Predictions of a model fitted to DFT for known or invented materials.

Pm-3m YZn (100)/R-3m Sb₂Te₃ (0001) interface by ML-r2SCAN+rVV10 → interface dipole -1.34 eV
Pnma YAlO₃ (001)/P-3m1 Cs₂PtC₂ (10-10) interface by ML-r2SCAN+rVV10 → interface dipole 1.16 eV
I4/mmm K₂HgO₂ (110)/Pnma SrHfO₃ (010) interface by ML-r2SCAN+rVV10 → interface dipole -1.99 eV
Fm-3m LiF (100)/R-3m CuAlO₂ (11-20) interface, fit 2 by ML-r2SCAN+rVV10 → interface dipole -1.40 eV
P4/nmm SnO (001)/I4₁/amd Mg₂NF (100) interface, fit 3 by ML-r2SCAN+rVV10 → interface dipole 0.30 eV
P6₃/mmc PdTe (0001)/R-3m KDyS₂ (10-14) interface by ML-r2SCAN+rVV10 → interface dipole 1.20 eV
F-43m BN (110)/Fd-3m Si (111) interface, fit 2 by ML-r2SCAN+rVV10 → interface dipole 0.04 eV
P3₁21 GaPO₄ (0001)/I4₁/a BaAu₂O₄ (100) interface by ML-r2SCAN+rVV10 → interface dipole 1.19 eV
P6₃/mmc MoTe₂ (0001)/F-43m BeSe (110) interface, fit 2 by ML-r2SCAN+rVV10 → interface dipole 0.07 eV
I4/mmm Na₂HgO₂ (001)/Cmc2₁ Zn₂PN₃ (100) interface, fit 2 by ML-r2SCAN+rVV10 → interface dipole -2.49 eV
P-4m2 AlInP2(001) [zincblende (100)] on Pm-3m BaSnO3(100) by ML-r2SCAN+rVV10 → interface dipole 0.09 eV
Fd-3m MgCu₂ (110)/Fm-3m LiH (100) interface by ML-r2SCAN+rVV10 → interface dipole 1.77 eV
I4₁/amd BaCu₂O₂ (001)/Fm-3m SnF₃ (100) interface by ML-r2SCAN+rVV10 → interface dipole -2.18 eV
F-43m ZnS(100) on Amm2 CaTiO3(100) by ML-r2SCAN+rVV10 → interface dipole 0.86 eV
Cmc2₁ K₂S₃ (100)/P4/nmm LaOF (100) interface by ML-r2SCAN+rVV10 → interface dipole 1.26 eV
Fd-3m Ca2Nb2O7(110) on P-3m1 La2O3(0001) by ML-r2SCAN+rVV10 → interface dipole 0.19 eV
Fdd2 Ba3P4(010) on P-4m2 AlInP2(100) [zincblende (110)] by ML-r2SCAN+rVV10 → interface dipole -1.74 eV
P6₃/mmc GaS (0001)/I4/mcm SrS₂ (100) interface by ML-r2SCAN+rVV10 → interface dipole -0.07 eV
P6₃/mmc Tc (0001)/Fd-3m Si (110) interface by ML-r2SCAN+rVV10 → interface dipole -0.05 eV
C2/m ZnV₂O₆ (001)/P6₃/m Si₃N₄ (10-10) interface by ML-r2SCAN+rVV10 → interface dipole -1.47 eV
P-31c Ti₆O (0001)/F-43m ZnS (110) interface by ML-r2SCAN+rVV10 → interface dipole 0.47 eV
Fm-3m Mg₂Sn (110)/P6₃/mmc SrCuAs (0001) interface, fit 3 by ML-r2SCAN+rVV10 → interface dipole 1.69 eV
P6₃/mmc C (0001)/Pbcn MgNb₂O₆ (010) interface by ML-r2SCAN+rVV10 → interface dipole -0.39 eV
P6₃/mmc Ru (0001)/P3₁21 Te (10-10) interface by ML-r2SCAN+rVV10 → interface dipole 0.64 eV
Im-3m Ta (100)/R-3m SmSI (0001) interface by ML-r2SCAN+rVV10 → interface dipole 0.13 eV
I-42d CuBSe₂ (101)/Fd-3m Si (100) interface, fit 3 by ML-r2SCAN+rVV10 → interface dipole -0.24 eV
I4₁md NbP (103)/4H SiC (11-20) interface, fit 2 by ML-r2SCAN+rVV10 → interface dipole 0.25 eV
P4₃2₁2 SiO₂ (100)/F-43m SiGe (110) interface by ML-r2SCAN+rVV10 → interface dipole 0.94 eV
P6₃/mmc Zr (10-11)/P3₁21 BiPO₄ (10-10) interface by ML-r2SCAN+rVV10 → interface dipole -1.38 eV
Fm-3m K₂SiF₆ (111)/Pm-3m KHgF₃ (100) interface by ML-r2SCAN+rVV10 → interface dipole -0.30 eV
C2/m TaSb₂ (001)/Pca2₁ PtGeSe (010) interface by ML-r2SCAN+rVV10 → interface dipole -1.53 eV
I41/a CaMoO4(001) on P-31m CdAs2O6(10-12) by ML-r2SCAN+rVV10 → interface dipole -0.96 eV